Surrogate-model predictions for known or invented materials (not simulated directly)

ML-r2SCAN gives Mg in hcp Co at 750 K a free energy of solute segregation to grain boundaries of -0.45 eV.
ML-r2SCAN predicts that Nb in Al at 700 K has a free energy of solute segregation to grain boundaries of -0.37 eV.
ML-r2SCAN gives Sn solute in Al at 700 K a free energy of solute segregation to grain boundaries of -0.66 eV.
ML-r2SCAN gives Ir in Al at 750 K a free energy of solute segregation to grain boundaries of -0.62 eV.
ML-r2SCAN gives N solute in Ti at 750 K a free energy of solute segregation to grain boundaries of -0.05 eV.
ML-r2SCAN predicts that H in Pd at 700 K has a free energy of solute segregation to grain boundaries of -0.11 eV.
ML-r2SCAN predicts that I solute in Ni at 450 K has a free energy of solute segregation to grain boundaries of -1.35 eV.
ML-r2SCAN gives Mn in hcp Co at 600 K a free energy of solute segregation to grain boundaries of -0.22 eV.